Source of all values: a machine-learned model estimating the named method's output, not calculations or measurements. Some random noise has been added.

Next is a substitutional phosphorus atom at the plane of contact between Tm and SiGe(001) (remark: an idealized interface), where surrogate r²SCAN puts the dopant segregation energy (best interface site relative to the semiconductor interior, negative if the interface is preferred) at -1.6 eV.
The surrogate HSE number for the binding energy (positive if they attract) (between neutral defects) of Hf on W's site next to interstitial vanadium in 2H-WS2 (P63/mmc) is 1.94 eV.
The complex binding energy for neutral pair from neutral constituents (isolated defects minus complex) that surrogate HSE assigns to interstitial S complexed with Ag substituting for Ga in zinc-blende gallium phosphide is 0.7 eV.
This section concerns a vacancy decorated with one Si and two Bi on adjacent substitutional sites in diamond-cubic Ge (Fd-3m), whose total complex binding energy (summed formation energies of the neutral constituents minus that of the neutral cluster) in surrogate HSE is 3.4 eV.
Result for the Rh(111)/zircon-structured ZrSiO4(100) interface with carbon at 0.57 monolayer coverage (remark: not checked against measurements), surrogate r²SCAN level, relaxed work of adhesion: about 0.08 J/m2.
Estimated bulk-to-interface transfer energy (dopant energy at the best interface site minus that in the semiconductor) for the nitrogen interstitial at the plane of contact between Ba and SiGe(110) (remark: an idealized interface) (surrogate r²SCAN): -2.2 eV.
Entry for a single boron atom replacing Si where RhBi meets Si(001) (remark: an idealized interface): surrogate r²SCAN best-site segregation energy (interface minus semiconductor interior) = -0.6 eV.
Applied to a substitutional In atom neighboring a substitutional Au atom (InGe–AuGe) in diamond-cubic germanium (Fd-3m), surrogate HSE gives the pairing energy for neutral pair from neutral constituents (positive if bound) as 0.5 eV.
Surrogate r2SCAN+rVV10 | the Cu(001)/W5Si3-structured W5Si3(101) boundary decorated with carbon at a dose of 1.4e15 cm^-2 (remark: this method has passed no lab check, and failed one on pairs that react) | relaxed work of separation | about 2.2 J/m2
[surrogate HSE] The binding energy of the complex for neutral defects (positive = bound) for the C_Ge–O_i center in zincblende SiGe (F-43m, long-range-ordered alloy) is 1.0 eV.
For Hf3Si2 on Si(001) with an extra platinum atom between lattice sites at the interface (remark: an idealized interface), the segregation energy (best interface site versus semiconductor bulk, negative values favour pile-up) expected from surrogate r²SCAN is -2.32 eV.
Property: binding energy (positive if they attract) (between neutral defects); system: a defect pair of a phosphorus vacancy and a gold-on-indium substitution in ZB indium phosphide; surrogate HSE value: 1.5 eV.
In surrogate HSE, the E_bind for neutral pair from neutral constituents (> 0 is attractive) associated with Al on Si's site next to interstitial Mn in zinc-blende SiGe (F-43m, an ordered alloy) is 1.42 eV.
Result for a dopant-vacancy complex of composition SeV in Si with an extra hydrogen atom between lattice sites attached, surrogate HSE level, neutral-interstitial binding energy: 2.67 eV.
The value we adopt for the surrogate r²SCAN work of separation of an overlayer of Be(0001) on rock salt-structured KBr(110) with chlorine at an areal density of 7.2 nm^-2 at the buried interface (remark: not checked against measurements) is about 0.10 J/m2.
